Rough figures, taken from calculations and perturbed at random

At the approximate HSE06 level, Ge on Al's site next to a vacancy of N in wurtzite AlN in P63mc shows a binding energy Eb (energy cost of separating the pair) for Ge_Al⁺ + V_N⁻ ⇌ (Ge_Al-V_N)⁰ of 2.54 eV.
At the approximate HSE06 level, a C substitutional on As complexed with a Si substitutional on In in CuAu-I ordered In0.5Ga0.5As (ordered mixed crystal) (remark: C_As–Si_In(0) can rearrange into a lower defect) shows a binding energy Eb (energy cost of separating the pair) for C_As⁻ + Si_In⁺ ⇌ (C_As-Si_In)⁰ of 0.7 eV.
According to approximate HSE06, a Ga substitutional on Hf complexed with a La substitutional on Hf in ordered Hf0.5Zr0.5O2 in Pc (ordered mixed crystal) has a binding energy Eb (energy cost of separating the pair) for Ga_Hf⁻ + La_Hf⁻ ⇌ (Ga_Hf-La_Hf)²⁻ of -0.36 eV.
At the approximate HSE06 level, a C substitutional on Al complexed with a C substitutional on Al in alpha-Al2O3 in R-3c shows a binding energy Eb (energy cost of separating the pair) for Fermi level at the valence band maximum of -0.4 eV.
At the approximate HSE06 level, a Sr vacancy complexed with a H interstitial in tetragonal O3SrTi (remark: sensitive to the host's soft mode; the perfect host can distort, which the reference lacks) shows a binding energy Eb (energy cost of separating the pair) for Fermi level at the conduction band minimum of 1.43 eV.
At the approximate HSE06 level, a Se substitutional on As complexed with a Sn substitutional on Ga in ZB AsGa shows a binding energy Eb (energy cost of separating the pair) for Se_As⁺ + Sn_Ga⁺ + 2 e⁻ ⇌ (Se_As-Sn_Ga)⁰ of 0.58 eV.
At the approximate HSE06 level, a Cl substitutional on C complexed with a Ti substitutional on Si in 4H-CSi in P63mc shows a binding energy Eb (energy cost of separating the pair) for Cl_C²⁺ + Ti_Si⁰ ⇌ (Cl_C-Ti_Si)²⁺ of 1.57 eV.
According to approximate HSE06, an Al substitutional on Ge complexed with a N substitutional on O in quartz-type GeO2 has a binding energy Eb (energy cost of separating the pair) for Fermi level in the middle of the gap of -0.09 eV.
According to approximate HSE06, Al on Hf's site next to a vacancy of O in monoclinic HfO2 in P21/c has a binding energy Eb (energy cost of separating the pair) for Al_Hf⁻ + V_O⁺ ⇌ (Al_Hf-V_O)⁰ of 0.92 eV.
At the approximate HSE06 level, B at a substitutional site complexed with O at a substitutional site in C in Fd-3m shows a binding energy Eb (energy cost of separating the pair) for B_C⁻ + O_C⁰ ⇌ (B_C-O_C)⁻ of 1.25 eV.